These notes report only estimates from a machine-learned model of what the named methods would give, not calculations or measurements. Some random noise has been added.

We report the estimated HSE06 neutral-pair binding energy for Y on the Si sublattice and the Al-on-Si substitution in adjacent positions in the Si (Fd-3m) lattice as 1.1 eV.
The predicted interstitial detachment energy (cost of moving the added interstitial far from the cluster, all species neutral) for Si (Fd-3m) containing interstitial H attached to a vacancy whose nearest neighbours include two Al, using estimated HSE06, is 2.2 eV.
The binding energy (cost of moving the two defects far apart, all species neutral) obtained with estimated HSE06 for Pt at a site normally held by Ge and Mn at a site normally held by Si in adjacent positions in the SiGe (F-43m) lattice is 0.55 eV.
For a complex of interstitial Pt and interstitial Mo at nearest-neighbour separation in germanium, the estimated HSE06 binding energy (separated minus paired, all defects neutral) is 0.92 eV.
Going by estimated HSE06, the pair binding energy for the nearest-neighbour pair of Fe substituting for Si and Fe at a site normally held by Ge in SiGe (F-43m) (remark: all defects neutral) should be about 1.0 eV.
The value we adopt for the estimated HSE06 pair binding strength (energy by which the neutral pair lies below its separate neutral constituents) of the As-on-Si substitution next to the Ni_Si substitutional defect in SiGe, ordered as zinc blende (the real alloy is random) is about 1.67 eV.
In estimated HSE06, the defect-defect binding energy associated with the O interstitial directly beside an extra Ti atom between lattice sites in germanium (remark: all defects neutral) is 1.5 eV.
Estimated HSE06 predicts the trapping energy (energy released when the neutral cluster binds one more neutral interstitial) for interstitial Zn bound to a vacant site bordered by four Ge in substitutional positions in Si (Fd-3m) to be about 5.0 eV.
Modelling the S2V complex in Ge with the Zn interstitial attached with estimated HSE06, one finds that the sequential binding energy (energy with which the preformed neutral cluster holds one further neutral interstitial) is 3.30 eV.
The pair binding energy (energy of the isolated neutral defects minus that of the neutral pair) for a single Cl atom replacing Si next to the B-on-Si substitution in Si, according to estimated HSE06, is 1.7 eV.
The estimated HSE06 data give the pair binding energy (neutral charge states, negative if unbound) for the 1NN complex of the F interstitial with the Mn_Si substitutional defect in SiGe, ordered as zinc blende (the real alloy is random) as 1.0 eV.
For a vacancy whose nearest neighbours include one Ga and one Be in Ge (Fd-3m) (remark: all defects neutral), estimated HSE06 gives the total vacancy-dopant binding energy as about 1.39 eV.
Estimated HSE06 | Ti substituting for Si and the Fe interstitial on neighbouring sites in silicon (remark: all defects neutral) | pair binding energy | 1.3 eV
The estimated HSE06 functional places the pair binding energy (energy of the isolated neutral defects minus that of the neutral pair) for the C_Ge substitutional defect immediately neighbouring an extra B atom between lattice sites in Ge at 2.5 eV.
According to estimated HSE06, the binding energy (cost of moving the two defects far apart, all species neutral) for interstitial Mn and F at an interstitial site in adjacent positions in the silicon lattice equals 1.0 eV.
As for a vacancy with two Se and two In on neighbouring lattice sites in Ge (Fd-3m), the cluster binding energy (isolated neutral vacancy and dopants minus the neutral cluster) with estimated HSE06 comes out at 6.2 eV.
